The numbers that follow are not calculations or measurements: all are machine-learned estimates of what the specified method would give. Some random noise has been added.

Our ML-estimated HSE06 estimate of the association energy (energy released on pairing, with all species neutral) for the nearest-neighbour configuration of C at an interstitial site and an extra Al atom between lattice sites in InGaAs2 is 1.9 eV.
Applied to the first-neighbour pair formed by one Pd atom in an interstitial position and Be at a site normally held by C in diamond, ML-estimated HSE06 gives the binding energy (drop in energy from two distant neutral defects to one neutral pair) as 9.1 eV.
The ML-estimated HSE06 value of the pair stabilization energy (energy saved by combining two neutral defects into a neutral complex) for the 1NN complex of Pt substituting for Hf with an interstitial Pd atom in hafnon, HfSiO4 is 6.32 eV.
The ML-estimated HSE06 number for the binding energy (neutral pair relative to its separate neutral parts, positive if bound) of a pair of adjacent defects in monoclinic ZrO2 comprising an extra Nb atom between lattice sites and an extra Nb atom between lattice sites is 0.45 eV.
The ML-estimated HSE06 data give the defect-defect binding energy for TiO2 (P42/mnm) with an interstitial W atom sitting right next to a single Bi atom replacing O (remark: all defects neutral) as 0.9 eV.
For a system consisting of Te occupying one S site immediately neighbouring F at an interstitial site in bulk 2H-WS2, the ML-estimated HSE06 pair binding energy (neutral charge states, negative if unbound) is about 0.6 eV.
Based on ML-estimated HSE06, the neutral binding energy (referenced to the two isolated neutral defects, positive if pairing is favoured) for the nearest-neighbour pair of Sc occupying one In site and one Au atom in place of a host In atom in zinc-blende InP is estimated at 0.22 eV.
Here the binding energy (energy released when two neutral defects form a neutral pair) for an interstitial Ag atom directly beside one Au atom in an interstitial position in tetragonal SrTiO3 is given by ML-estimated HSE06 as about 1.70 eV.
The binding energy (neutral pair relative to its separate neutral parts, positive if bound) for a single Te atom replacing Se with substitutional Be on the W site as its nearest neighbour in bulk 2H-WSe2, according to ML-estimated HSE06, is 0.4 eV.
